Estimates for ideal, clean interfaces

Calculations on Sr₂SnS₄(010) covered by La₂SiO₅(100) with estimated r2SCAN+rVV10 yield a work of separation of 0.89 J/m2.
Calculations on R-3m PdCoO2(01-12) on P6322 Ni3N(10-11) with estimated r2SCAN+rVV10 yield a work of separation of 2.57 J/m2.
Calculations on Li₂PdO₂(001) covered by ScAl₃(111) with estimated r2SCAN+rVV10 (remark: this method failed a lab check: work of separation) yield a work of separation of 1.47 J/m2.
With estimated r2SCAN+rVV10, we obtain for RbLaS₂(0001) covered by AlB₂(101̄1) (remark: this method failed a lab check: work of separation) a work of separation of 0.3 J/m2.
With estimated r2SCAN+rVV10, we obtain for Pd₇Se₄(010) covered by TiGe₂(001) a work of separation of 2.56 J/m2.
Calculations on SrZnO₂(001) covered by SrTl(111) with estimated r2SCAN+rVV10 (remark: this method failed a lab check: work of separation) yield a work of separation of 1.44 J/m2.
With estimated r2SCAN+rVV10, we obtain for Fm-3m YB12(100) on Cmcm ZrSi(111) a work of separation of 3.2 J/m2.
With estimated r2SCAN+rVV10, we obtain for Pd₄Se(100) covered by ThRh₃(111) a work of separation of 3.74 J/m2.